# Approximate values from a learned model for materials that may not exist (not first-principles results)

melt-quenched amorphous GeSbTe (atomic ratio Ge:Sb:Te = 44:26:30) by ML-r2SCAN+rVV10 (remark: a learned potential made the glass) -> Young's modulus of elasticity 36.3 GPa